Compound & Symmetry & Case & Theory & Remark & Result \\
\hline
triclinic C$_{12}$H$_{21}$NO$_2$ & #2 & - & ML-r²SCAN+rVV10 & - & effective mass of electrons 6.7 m0 \\
V(110) on top of AlN(10−10) & - & - & ML-r²SCAN+rVV10 with HSE06 band edges & - & n-type Schottky barrier 2.60 eV \\
Nb$_3$Sb/AlN(10-10) contact & - & - & ML-r²SCAN with HSE06 band edges & this method failed a lab check & n-type Schottky barrier 2.57 eV \\
non-crystalline SiBPO$_x$ (Si:B:P = 68:17:15) & - & - & ML-r²SCAN with HSE06's shift & a learned potential made the glass; this method failed a lab check & estimated E$_g$ (Tauc) 7.97 eV \\
ZnSe$_{1-x}$Te$_x$ (x = 0.3125)–Si$_{0.65625}$Ge$_{0.25}$Sn$_{0.09375}$ heterointerface on a (110) Ge substrate & - & - & ML-HSE06 + SOC & this method failed a lab check & valence band offset of ZnSe$_{0.6875}$Te$_{0.3125}$ with respect to Si$_{0.65625}$Ge$_{0.25}$Sn$_{0.09375}$ -0.65 eV \\
tetragonal Cu$_2$HgGeS$_4$(110)/tetragonal MgF$_2$(100) heterojunction & - & - & ML-r²SCAN+rVV10 with HSE06 band edges & - & valence band offset of Cu$_2$HgGeS$_4$ with respect to MgF$_2$ 5.68 eV \\
monoclinic CrBiO$_4$F & #14 & - & ML-r2SCAN & - & static dielectric constant 24.5 \\
orthorhombic V$_3$B$_4$(001)/rock-salt LiF(100) Schottky contact & - & - & ML-r²SCAN+rVV10 with HSE06 band edges & this method failed a lab check & n-type Schottky barrier 4.17 eV \\
tetragonal Pd$_5$Mg$_2$Au & #139 & Pd diffusion via vacancies, path: the easiest & ML-r²SCAN on a learned potential's paths & - & migration energy ΔE$_m$ 0.93 eV \\
Nb4CN2 & I4/mmm & (301) surface & ML-r2SCAN & - & meta-GGA (r2SCAN) adsorption energy for *H -0.95 eV \\
a-ZrNiW (atomic ratio Zr:Ni:W = 60:30:10) & - & - & ML-r2SCAN & a learned potential made the glass & volumetric mass density 8.17 g/cm^3 \\
single-layer InSe contacted by TaC(100) & - & - & ML-r²SCAN+rVV10 & - & unrelaxed work of adhesion 0.57 J/m^2 \\
Ta$_3$W/a-ZrO$_2$ interface & - & - & ML-r2SCAN & a learned potential made the glass & unrelaxed W$_{sep}$ 3.71 J/m^2 \\
monoclinic PdNdLiO$_3$ & #12 & - & ML-HSE06 & - & high-frequency dielectric constant ε$_∞$ 4.99 \\
tetragonal BiLi$_3$O$_4$ & #136 & - & ML-r2SCAN & - & bulk modulus 84 GPa \\
Sc$_3$W/a-ZrO$_2$ interface & - & - & ML-r2SCAN & a learned potential made the glass; this method failed a lab check & effective work function (EWF) 3.58 eV \\